Estimates from a network trained on simulations (not calculations):

We ran ML-DFT-HSE06 on substitutional vanadium on the Cd site in CdZnSi2P4 (I-4) (remark: further charges may be stable) and found that its charge-state transition level (+/0) referenced to the VBM is 0.8 eV. We ran ML-DFT-HSE06 on Sb on Ge's site in Cu2ZnGeSe2S2 (Pmn21) (remark: further charges may be stable) and found that its charge-state transition level (+/0) referenced to the VBM is 0.7 eV. When interstitial Al in In2WO6 (P42/mnm) is calculated with ML-DD-RSH-CAM (remark: further charges may be stable), the charge-state transition level (+/0) referenced to the VBM is 3.8 eV. When a P vacancy in K5MnP2 (Pm) is calculated with ML-r2SCAN+rVV10 with HSE06 band edges (remark: further charges may be stable), the charge-state transition level (+/0) referenced to the VBM is 0.9 eV. We ran ML-DFT-HSE06 on substitutional Ti on the H site in CH2O2F2 (C2/c) (remark: further charges may be stable) and found that its charge-state transition level (+/0) referenced to the VBM is 4.7 eV. When substitutional Al on the La site in double perovskite La2MgGeO6 is calculated with ML-DD-RSH-CAM (remark: further charges may be stable), the charge-state transition level (+/0) referenced to the VBM is 1.6 eV. We ran ML-r2SCAN with HSE06 band edges on substitutional Br on the Se site in Mg6SeS5 (C2/m) (remark: further charges may be stable) and found that its charge-state transition level (+/0) referenced to the VBM is 3.5 eV. When N on O's site in NaCaSiO3(OH) (P21) is calculated with ML-DD-RSH-CAM (remark: further charges may be stable), the charge-state transition level (+/0) referenced to the VBM is 3.4 eV. When substitutional Ti on the Zn site in BaZnO2 (P3121) is calculated with ML-DFT-HSE06 (remark: further charges may be stable), the charge-state transition level (+/0) referenced to the VBM is 3.9 eV. We ran ML-DFT-HSE06 on substitutional K on the Au site in Au2O3 (Fdd2) (remark: further charges may be stable) and found that its charge-state transition level (+/0) referenced to the VBM is 0.5 eV. We ran ML-DD-RSH-CAM on substitutional vanadium on the Ga site in Ga2O3 (C2/m) (remark: further charges may be stable) and found that its charge-state transition level (+/0) referenced to the VBM is 2.8 eV. We ran ML-DFT-HSE06 on substitutional Zr on the Sm site in Sm2O2S (P-3m1) (remark: further charges may be stable; 4f levels left out) and found that its charge-state transition level (+/0) referenced to the VBM is 3.6 eV.